ML-DFT-r2SCAN predicts that Pt35SnS36 (Pa-3) has a conduction-band effective mass of 0.92 m_0.

ML-DFT-r2SCAN gives ZrTa2Zn (P3m1) a plasma frequency ωp of 3.88 eV.

ML-r2SCAN with HSE06 band edges predicts that lithium substituting for calcium in ordered Sr0.75Ca0.25O (Cmmm) (remark: further charges may be stable) has a (-1/0) charge transition level above the VBM of 0.82 eV.

ML-DFT-HSE06 gives samarium substituting for hafnium in Hf2TiGeO8 (I-4) (remark: further charges may be stable; 4f levels left out) a (0/+1) charge transition level above the VBM of 0.34 eV.